| formula | symmetry | system | theory | result |
|---|---|---|---|---|
| BaZr₂N₃ | Immm, #71 | (011)-oriented surface | ML-r²SCAN | ΔE_F* (r2SCAN) -2.85 eV |
| MgZr₂Zn₂ | P4/mbm, #127 | (301)-oriented surface | ML-RPBE | ΔE_COOH* (RPBE) -2.08 eV |
| NaLa₂ZnCu₉Pt₆ | Pm, #6 | (100)-oriented surface | an ML model of the study of adsorption in HSE06 (starting from r²SCAN's structures) | ΔE_ads(OH) at the HSE06 level -1.10 eV |
| SnWAl₄ | P4/mmm, #123 | (001)-oriented surface | ML-RPBE | DFT (RPBE) adsorption energy for N* -0.33 eV |